Approximate values from a learned model for possibly hypothetical materials

We ran ML-r2SCAN with HSE06 band edges on TaPt2 on InP(110) (remark: this method failed a lab check) and found that its electron barrier is 0.33 eV. We ran ML-DFT-PBEsol on FeOs₃ [P6₃/mmc] and found that its shear modulus is 235 GPa. We ran ML-r2SCAN+rVV10 on Ca₃As₂ [I-42d] and found that its mean electron effective mass is 0.94 m_e. When ordered Mo₀.₇₅W₀.₂₅P₂O₈ [C2/c] is calculated with ML-hybrid DFT (HSE06), the electronic permittivity is 3.05. When a (190)-oriented surface of Tb₂Zn₂Au₃ [Cmcm] is calculated with ML-DFT (r2SCAN), the surface energy is 1.12 J/m2. We ran an ML model of the study of adsorption in HSE06 (starting from r2SCAN's structures) on a (100)-oriented surface of Mg₈Ga₃Sn₃ [P-1] and found that its adsorption energy of OH by HSE06 is -1.45 eV. When Cs₂Ca₇Te₉ [Pmmn] is calculated with ML-r2SCAN+rVV10, the estimated band gap is 0.97 eV. When a (0001)-oriented surface of Ti₂IrGa₃ [P6₃/mmc] is calculated with ML-DFT (r2SCAN), the adsorption energy of F by r2SCAN is -1.94 eV. We ran ML-r2SCAN+rVV10 on monolayer Bi₂Se₃ in contact with TaN(110) and found that its unrelaxed work of separation is 4.51 J/m². When C on O's site in Zr3O3N2 [Cm] (in the growth that favours it most) is calculated with ML-r2SCAN with HSE06 band edges (remark: further charges may be stable), the formation energy with Fermi level in mid gap is 3.47 eV. We ran ML-r2SCAN with HSE06 band edges on a native S interstitial in Ba₂SiS₄ [Pnma] (remark: further charges may be stable) and found that its transition level above valence band (+1/0) is 0.68 eV. When Sc₂Al₇Ag₁₀Pd [P-4m2] is calculated with ML-DFT (r2SCAN), the plasma frequency is 4.62 eV. We ran ML-r2SCAN+rVV10 on Rb₃AuO(100) deposited on CuSe₂(101) (remark: this method failed a lab check) and found that its work of separation is 1.05 J/m². We ran ML-r2SCAN+rVV10 on Bi₂Se₃(0001) deposited on SrSe(100) (remark: this method failed a lab check) and found that its work of separation is 0.35 J/m². When CuMoO₄ [C2/m] is calculated with ML-r2SCAN0, the static dielectric constant is 9.2. We ran ML-r2SCAN+U on RbY₃Zr₂O₉ [P2₁/m] (remark: without LO-TO splitting) and found that its highest zone-center phonon frequency is 755 cm-1. We ran ML-DFT (r2SCAN) on the (10-10) surface of YAgAl [P-3] and found that its surface energy is 1.36 J/m2. When amorphous SiO₂/HfO₂ with a mixed-oxide dipole layer (75% Pr, 25% Li) is calculated with ML-DFT (r2SCAN) (remark: a learned potential made the glass; this method failed a lab check; the HfO2 is largely crystalline), the threshold shift is -0.718 V. We ran ML-DFT (r2SCAN) on Mg₄Cr₈Ga₇S₂₀O [P1] and found that its static dielectric constant is 10.7. When Ba₂CdC₆O₆N₆ [R-3] is calculated with ML-DFT (r2SCAN), the mean electron effective mass is 2.72 m_e. We ran ML-r2SCAN+rVV10 on Fe(110) deposited on SrS(100) (remark: this method failed a lab check) and found that its work of separation is 1.07 J/m². We ran ML-DFT (r2SCAN) on MnTl in contact with a-Al₂O₃ (remark: a learned potential made the glass; this method failed a lab check) and found that its effective work function is 4.01 eV. When the Mg₀.₁₈₇₅Zn₀.₈₁₂₅O–In₀.₁₈₇₅Al₀.₈₁₂₅N heterointerface, coherently strained to (10−10)-oriented ZnO is calculated with ML-HSE06 + SOC (remark: this method failed a lab check), the electron barrier from the first layer into the second is 0.38 eV. When TiNbSbO₆ [Pc] is calculated with ML-r2SCANh (remark: without LO-TO splitting), the highest zone-center phonon frequency is 876 cm-1.